Machine-learning estimates, not calculations

Task: estimate the estimated r2SCAN+rVV10 result for HfB₂(11-20) on top of Ca₅P₃O₁₂F(11-20) (remark: this method failed a lab check: work of separation).
Answer: separation work 1.4 J m⁻²